Machine-learning estimates, not calculations

## tetragonal Nb3B2(111)/trirutile MgSb2O6(101)
ML-predicted r2SCAN+rVV10 results
remark: this method failed a lab check: work of separation
work of separation: 3.46 J/m²

## CoAl(110)/OsO2(101) (rutile structure) interface
ML-predicted r2SCAN+rVV10 results
remark: this method has passed no lab check, and failed one on pairs that react
work of separation: 2.94 J/m²